At the ML-r²SCAN level, HfSiO4 with a crystalline Nb3Os overlayer (remark: a learned potential made the glass; this method failed a lab check) shows an effective workfunction Φ_eff of 4.19 eV.
At the ML-r²SCAN level, crystalline Zr3WC4 on amorphous ZrO2 with 2 O/nm² between them (remark: a learned potential made the glass; this method failed a lab check) shows an effective workfunction Φ_eff of 3.96 eV.
According to ML-r²SCAN, HfO2 with a crystalline TaAlN2 overlayer, with 7 interfacial O atoms per nm² (remark: a learned potential made the glass; this method failed a lab check) has an effective workfunction Φ_eff of 4.38 eV.
According to ML-r²SCAN, crystalline Pd3Zr on amorphous Al2O3 (remark: a learned potential made the glass; this method failed a lab check) has an effective workfunction Φ_eff of 4.34 eV.
At the ML-r²SCAN level, HfO2 with a crystalline Ir3AlN4 overlayer (remark: a learned potential made the glass; this method failed a lab check) shows an effective workfunction Φ_eff of 4.53 eV.
At the ML-r²SCAN level, HfO2 with a MnV overlayer (remark: a learned potential made the glass; this method failed a lab check) shows an effective workfunction Φ_eff of 3.88 eV.
According to ML-r²SCAN, HfO2 with a Mg3Be overlayer (remark: a learned potential made the glass; this method failed a lab check) has an effective workfunction Φ_eff of 3.31 eV.
According to ML-r²SCAN, Al2O3 with a La3Ni overlayer (remark: a learned potential made the glass; this method failed a lab check) has an effective workfunction Φ_eff of 3.39 eV.
According to ML-r²SCAN, Bi3Re on amorphous SiO2 (remark: a learned potential made the glass; this method failed a lab check) has an effective workfunction Φ_eff of 4.00 eV.
According to ML-r²SCAN, HfO2 with a crystalline TaZrN2 overlayer (remark: a learned potential made the glass; this method failed a lab check) has an effective workfunction Φ_eff of 4.29 eV.
At the ML-r²SCAN level, ZrO2 with a Mn3Hf overlayer (remark: a learned potential made the glass; this method failed a lab check) shows an effective workfunction Φ_eff of 3.88 eV.
According to ML-r²SCAN, Al2O3 with a crystalline Ti3TaC4 overlayer (remark: a learned potential made the glass; this method failed a lab check) has an effective workfunction Φ_eff of 4.28 eV.